Machine-learning estimates, not calculations

formula	method	remark	work of separation [J/m²]
Im-3m W(100) on P42/mnm MnF2(100)	ML-predicted r2SCAN+rVV10	this method failed a lab check: work of separation	1.92
MoC(10-10)/In2O3(110)	ML-predicted r2SCAN+rVV10	this method failed a lab check: work of separation	1.96
YbIn(111)/LaZn(111)	ML-predicted r2SCAN+rVV10	-	2.52
MgSiN2(010)/rhombohedral Ga2O3(01-12)	ML-predicted r2SCAN+rVV10	-	3.5
MoN(10-10)/Fe3Si(110)	ML-predicted r2SCAN+rVV10	-	3.83
TbZn(100)/HfGeO4(001)	ML-predicted r2SCAN+rVV10	this method failed a lab check: work of separation	3.27
PbTi3O7(001)/MgAl2C2(0001)	ML-predicted r2SCAN+rVV10	-	1.3
PdSi(011)/TiGa3(101)	ML-predicted r2SCAN+rVV10	-	2.39
RuO2(110)/TaIr3(100)	ML-predicted r2SCAN+rVV10	-	3.81
Hf3AlN(010)/V2GaC(0001)	ML-predicted r2SCAN+rVV10	-	4.29
YIr2(110)/Nb3Pt(110)	ML-predicted r2SCAN+rVV10	-	5.77
Tm(0001)/CoSi(110)	ML-predicted r2SCAN+rVV10	-	3.87
Ca(111)/rock salt-type NbN(110)	ML-predicted r2SCAN+rVV10	this method has passed no lab check, and failed one on pairs that react	2.93
P63/mmc CuAlO2(10-10) on I4/mmm K2MgH4(001)	ML-predicted r2SCAN+rVV10	-	0.43
P21/c TaON(111) on I4/mmm Ba2ZrO4(001)	ML-predicted r2SCAN+rVV10	-	0.63
Cu2CdGeS4(010)/hexagonal ZnS(10-10)	ML-predicted r2SCAN+rVV10	-	0.56
P42/n Zr3Ge(100) on Fd-3m ZrW2(100)	ML-predicted r2SCAN+rVV10	-	4.69
SnO2(101)/SrF2(111)	ML-predicted r2SCAN+rVV10	-	1.27
Si3Ge(112) [diamond structure (110)]/Sb2S3(100)	ML-predicted r2SCAN+rVV10	-	1.21
RuAl(110)/RbHoO2(10-14)	ML-predicted r2SCAN+rVV10	this method failed a lab check: work of separation	1.01
Pm-3m MgAg(110) on Fm-3m Co2MnGe(110)	ML-predicted r2SCAN+rVV10	-	2.63
BaAg2(011)/TaS2(0001)	ML-predicted r2SCAN+rVV10	-	1.54
Mo(100)/Cu2HgSiTe4(001)	ML-predicted r2SCAN+rVV10	this method failed a lab check: work of separation	3
P63mc CdS(10-10) on Pnma BaCl2(001)	ML-predicted r2SCAN+rVV10	-	0.44
NbGa3(001)/ZrSiS(001)	ML-predicted r2SCAN+rVV10	-	1.14
Fd-3m YRh2(111) on Pm-3m YMg(110)	ML-predicted r2SCAN+rVV10	-	2.89
Ca(111)/PtSn2(111)	ML-predicted r2SCAN+rVV10	-	1.81
HoTl(100)/BaTiF6(10-10)	ML-predicted r2SCAN+rVV10	this method failed a lab check: work of separation	1.78
C2/m Ni3Sn4(100) on P42/mcm AgTaF6(001)	ML-predicted r2SCAN+rVV10	this method failed a lab check: work of separation	1.25
Ir3Ge7(100)/Cu2CdGeTe4(001)	ML-predicted r2SCAN+rVV10	this method failed a lab check: work of separation	1.16
MoSi2(110)/NiSi2(111)	ML-predicted r2SCAN+rVV10	-	2.42
Ta2Ni(110)/hexagonal La(0001)	ML-predicted r2SCAN+rVV10	-	3.29